Within ML-r2SCAN+rVV10, Zn₀.₄₂Si₀.₂₂In₀.₂La₀.₁₆O₁.₄ glass (remark: a learned potential made the glass) is found to have a mean coordination of the cations of 4.87.
Zr₀.₅Ta₀.₅O₂.₂₅ glass was studied in ML-r2SCAN+rVV10 (remark: a learned potential made the glass), where its mean coordination of the cations equals 6.17.
Ta₀.₅₉Al₀.₂₉B₀.₁₂O₂.₀₉ glass was studied in ML-r2SCAN+rVV10 (remark: a learned potential made the glass), where its mean coordination of the cations equals 4.97.
Ti₀.₃₉Si₀.₃Nb₀.₂₅Ta₀.₀₆O₂.₁₅₅ glass was studied in ML-r2SCAN+rVV10 (remark: a learned potential made the glass), where its mean coordination of the cations equals 4.92.
Within ML-r2SCAN+rVV10, Ga₀.₄Zn₀.₂₈P₀.₁₈Ge₀.₁₄O₁.₆₁ glass (remark: a learned potential made the glass) is found to have a mean coordination of the cations of 4.34.
Within ML-r2SCAN+rVV10, Te₀.₆₈Lu₀.₃₂O₁.₈₄ glass (remark: a learned potential made the glass) is found to have a mean coordination of the cations of 4.70.
Within ML-r2SCAN+rVV10, amorphous Zr86Hf14 oxide (remark: a learned potential made the glass) is found to have a mean coordination of the cations of 6.57.
Zr₀.₈₈La₀.₀₆Te₀.₀₆O₁.₉₇ glass was studied in ML-r2SCAN+rVV10 (remark: a learned potential made the glass), where its mean coordination of the cations equals 6.46.
amorphous Mg65Cs35 oxide was studied in ML-r2SCAN+rVV10 (remark: a learned potential made the glass), where its mean coordination of the cations equals 5.06.
Al₀.₆Si₀.₂₇La₀.₁₃O₁.₆₃₅ glass was studied in ML-r2SCAN+rVV10 (remark: a learned potential made the glass), where its mean coordination of the cations equals 4.69.
Ta₀.₅₉La₀.₂₇Al₀.₁₄O₂.₀₉ glass was studied in ML-r2SCAN+rVV10 (remark: a learned potential made the glass), where its mean coordination of the cations equals 6.07.
Within ML-r2SCAN+rVV10, amorphous Au52Si48 oxide (remark: a learned potential made the glass) is found to have a mean coordination of the cations of 4.39.
Within ML-r2SCAN+rVV10, K₀.₆₉Si₀.₂₅Ga₀.₀₆O₀.₉₃₅ glass (remark: a learned potential made the glass) is found to have a mean coordination of the cations of 5.29.
P₀.₄₆In₀.₂₇Nb₀.₂₂Hf₀.₀₅O₂.₂₀₅ glass was studied in ML-r2SCAN+rVV10 (remark: a learned potential made the glass), where its mean coordination of the cations equals 4.87.
In₀.₅₄Zn₀.₂₇Bi₀.₁₉O₁.₃₆₅ glass was studied in ML-r2SCAN+rVV10 (remark: a learned potential made the glass), where its mean coordination of the cations equals 5.04.
amorphous 74.2TiO₂·13.2Ta₂O₅·12.6Bi₂O₃ was studied in ML-r2SCAN+rVV10 (remark: a learned potential made the glass), where its mean coordination of the cations equals 5.75.